# Estimates from a network trained on simulations for known or invented materials (not calculations)

Calculations on Ca2Si2AsP3 (space group I4/mmm) with ML-r²SCAN yield an electron–LO-phonon coupling constant αe of 0.78.
With ML-r²SCAN, we obtain for Pd4La3 (space group Cmcm) an ε″ (interband, 2 eV) of 15.8.
Calculations on BiTa2Ir5La2 (space group P4/mbm) with ML-r²SCAN yield a formation energy per atom including spin-orbit coupling of -0.55 eV/atom.
With ML-r²SCAN, we obtain for Co9AlTi4TaSc (space group Pmmm) an estimated fundamental gap including spin–orbit effects of 0.00 eV.